Rough figures, taken from calculations and perturbed at random

We ran approximate HSE06 on the C_O-Zr_Al complex in α-Al2O3 and found that its binding energy (positive if they attract) (C_O(-2) + Zr_Al(+1) → C_O–Zr_Al(-1)) is 2.69 eV. We ran approximate HSE06 on gallium on the germanium site next to sulfur substituting for germanium in germanium and found that its E_B (neutral) is 0.76 eV. When substitutional B on the Al sublattice next to Be in place of one Al atom in wurtzite AlN is calculated with approximate HSE06, the E_B (neutral) is 0.17 eV. We ran approximate HSE06 on the La_Hf-Si_Hf complex in hafnon, HfSiO4 and found that its binding energy at E_F = mid-gap is 0.19 eV. We ran approximate HSE06 on C on O's site next to N on O's site in HfZrO4 (Pc) (an ordered alloy) (remark: a level of C_O–N_O may be missing) and found that its neutral binding energy is 2.67 eV. When a V_B vacancy beside an O atom occupying a N site in h-BN is calculated with approximate HSE06 (remark: v_B(-3) may not be converged; v_B can rearrange into a lower defect), the stabilization energy of the pair in O_N(+1) + v_B(-3) → O_N–v_B(-2) is 5.9 eV. We ran approximate HSE06 on Ga in place of one Zr atom next to Mg in place of one Zr atom in monoclinic ZrO2 (P21/c) (remark: the host may rearrange around Ga_Zr–Mg_Zr(0)) and found that its binding energy with pair and constituents neutral is 1.18 eV. When the 1NN complex of a single C interstitial with Ge occupying one Si site in 4H-SiC is calculated with approximate HSE06, the binding energy (positive if they attract) (Fermi level at the conduction band's bottom) is -0.17 eV. We ran approximate HSE06 on N substituting for O and an empty Y lattice site on neighbouring sites in cubic Y2O3 (Ia-3) (remark: N_O–v_Y(-4) may not be converged) and found that its charge-conserving binding energy for N_O(-1) + v_Y(-3) → N_O–v_Y(-4) is -1.38 eV. We ran approximate HSE06 on the F interstitial adjacent to S occupying one N site in wurtzite GaN (P63mc) (remark: F_i can rearrange into a lower defect) and found that its binding energy (positive if they attract) (S_N(+1) + F_i(-1) → S_N–F_i(0)) is 0.59 eV. We ran approximate HSE06 on Ca on La's site next to N on O's site in rhombohedral LaAlO3 (remark: the host may rearrange around Ca_La–N_O(0)) and found that its binding energy for all-neutral constituents is 1.6 eV. We ran approximate HSE06 on the first-neighbour pair formed by one S atom in place of a host O atom and a single Sn atom replacing Ga in β-Ga2O3 and found that its binding energy evaluated at mid-gap is 0.08 eV. We ran approximate HSE06 on Mg on Hf's site next to Nb on Hf's site in baddeleyite-type HfO2 and found that its binding energy of the complex formed via Mg_Hf(-2) + Nb_Hf(+1) → Mg_Hf–Nb_Hf(-1) is 0.61 eV. When a single Sb atom replacing Si adjacent to a single F interstitial in diamond cubic Si (Fd-3m) is calculated with approximate HSE06, the binding energy (positive if they attract) (Sb_Si(+1) + F_i(+1) → Sb_Si–F_i(+2)) is -0.33 eV. When a nearest-neighbor pair of a Si atom occupying a Ga site and C substituting for As in zinc-blende GaAs (F-43m) is calculated with approximate HSE06, the binding energy (positive if they attract) (C_As(-1) + Si_Ga(+1) → C_As–Si_Ga(0)) is 0.35 eV.